Task: estimate the ML-r2SCAN meta-GGA result for Ti₄PdMg₅ (P4/mmm).
Answer: Debye sound velocity vD 3.72 km/s

Q: What does ML-r2SCAN meta-GGA give for YZnC₂ (P4₁)?
A: The Debye sound velocity vD is 4.04 km/s.

Q: What does ML-r2SCAN meta-GGA give for La₃N₄Ga₂ (C2/m)?
A: The Debye sound velocity vD is 3.46 km/s.

Task: estimate the ML-r2SCAN meta-GGA result for NaBr (sodium bromide) (P6₃mc).
Answer: Debye sound velocity vD 1.56 km/s

Q: What does ML-r2SCAN meta-GGA give for Y₂GeO₅ (yttrium oxyorthogermanate) (C2/c)?
A: The Debye sound velocity vD is 3.58 km/s.

Task: estimate the ML-r2SCAN meta-GGA result for AlZn₄In₂Ni₇Sn₂ (Immm).
Answer: Debye sound velocity vD 2.73 km/s

Task: estimate the ML-r2SCAN meta-GGA result for Co₂NGa (P6₃/mmc).
Answer: Debye sound velocity vD 3.71 km/s

Q: What does ML-r2SCAN+rVV10 give for K₂Ce₂HfS₆ (C2/m)?
A: The Debye sound velocity vD is 2.62 km/s.

Q: What does ML-r2SCAN meta-GGA give for Ru₃GeN (Cmcm)?
A: The Debye sound velocity vD is 3.56 km/s.

Task: estimate the ML-r2SCAN meta-GGA result for Y₂VN (P6₃/mmc).
Answer: Debye sound velocity vD 3.47 km/s

Task: estimate the ML-r2SCAN meta-GGA result for Y2MgAg5 (I4/mmm).
Answer: Debye sound velocity vD 2.05 km/s

Task: estimate the ML-r2SCAN meta-GGA result for Sr16In3GaSi12 (C2/m).
Answer: Debye sound velocity vD 3.02 km/s